A fitted model's guesses (not simulated directly).

compound  symmetry  theory  ε″ (interband, 0.5 eV)
Al3Ni3C  Pmmm  ML-r²SCAN  50
Ca2Mn2Cd  P4/mbm  ML-r²SCAN  58
ordered Mg0.25Zn0.75  Pm-3m  ML-r²SCAN  94
VRh2Ag  P4/mmm  ML-r²SCAN  60
La2Tm6BP6C  Fm-3m  ML-r²SCAN  20.4
Y4RuAl  C2/c  ML-r²SCAN  67
Sc3CoRh2Sn3  P-62m  ML-r²SCAN  22.3
SrCaRh2Ge4  Amm2  ML-r²SCAN  51
Pd5Sb  P-62m  ML-r²SCAN  81
Hf2Pd3Ge  R-3m  ML-r²SCAN  61
Hf2CrNi  P4/mmm  ML-r²SCAN  55
Sc3Sb2Te  Immm  ML-r²SCAN  4.32
La2Al2Zn7BW  Pmm2  ML-r²SCAN  56
Ba2NiZn  R3m  ML-r2SCAN+rVV10  52
FeCu3NiBiSbO12  Cm  ML-r2SCAN+U  7.8
Al8Fe2Ag12Sn9  R-3m  ML-r²SCAN  104
Sc3HfCu2  P4/mmm  ML-r²SCAN  79
Sc3Mg7N2  P6_3/mmc  ML-r²SCAN  87
La3AlN  P-3m1  ML-r²SCAN  25.1
Mo6ZnSi2  P21/c  ML-r²SCAN  96
Ga2Cu3  P4/nmm  ML-r²SCAN  56
Hf3Rh4Ge4  Immm  ML-r²SCAN  34.1
Pt2ZnAl6  C2/m  ML-r²SCAN  62
Sc4Zn4IrRh  P4/mbm  ML-r²SCAN  72